Neural-network predictions for known or invented materials (not simulated directly).

Calculations on LiSn₂Te₃ in P4/mmm with ML-r2SCAN, from the Fermi surface yield a ⟨ω_p⟩ of 3.75 eV.